Surrogate-model predictions

baddeleyite-type HfO2, P on Hf's site next to Sr on Hf's site; ML-predicted HSE06; complex binding energy for total charge +1: 1.4 eV
4H-SiC, Cu_i interstitial paired with interstitial N; surrogate HSE06; binding energy (positive if they attract) (Cu_i(+1) + N_i(-1) → Cu_i–N_i(0)): 1.78 eV